Estimates only: a machine-learned model predicted what each named method would give, and no value below is a calculation or measurement. Some random noise has been added.

We consider an interstitial vanadium atom at the plane of contact between NbSi2 and SiGe (001) (remark: an idealized interface), for which the ML-predicted DFT (r2SCAN) interfacial segregation energy (energy at the preferred interface site, taking the semiconductor interior as zero) is -2.61 eV.
Our ML-predicted DFT (r2SCAN) estimate of the segregation energy for a single B interstitial at the Si (001) face beneath a layer of Ti2N (remark: an idealized interface) is about -3.7 eV.
Turning to Sb on a host lattice site located at the SiGe (110)/HfIr3 boundary (remark: an idealized interface), the ML-predicted DFT (r2SCAN) segregation energy (minimum dopant energy over interface sites minus its energy within the semiconductor) amounts to -0.9 eV.
With the ML-predicted DFT (r2SCAN) functional, the segregation energy (negative when the best interface site is more stable than a site inside the semiconductor) for an interstitial vanadium atom at an interface site in the Pt (fcc)/Si (111) stack (remark: an idealized interface) works out to about -2.4 eV.
Our ML-predicted DFT (r2SCAN) estimate of the interface segregation energy (lowest-energy interface site minus semiconductor bulk site) for Be on a host lattice site sitting between the TiCr2 film and the Si (111) surface (remark: an idealized interface) is -1.63 eV.
The interfacial segregation energy that ML-predicted DFT (r2SCAN) assigns to In at a site normally held by Ge at the interface of Ge (110) with an overlayer of IrGe (remark: an idealized interface) is -0.6 eV.
For P on a host lattice site at the Si (110) face beneath a layer of Lu (remark: an idealized interface), we find the ML-predicted DFT (r2SCAN) interface segregation energy (lowest-energy interface site minus semiconductor bulk site) to be -1.4 eV.
Density functional theory with ML-predicted DFT (r2SCAN) puts the interfacial dopant segregation energy for In on the Si sublattice at an interface site in the ScNiSi/Si (001) stack (remark: an idealized interface) at about -0.9 eV.
Checked the ML-predicted DFT (r2SCAN) dopant segregation energy (best interface site relative to the semiconductor interior, negative if the interface is preferred) for an interface between Zn and Si (110) containing Bi substituting for Si (remark: an idealized interface) and got -1.9 eV.
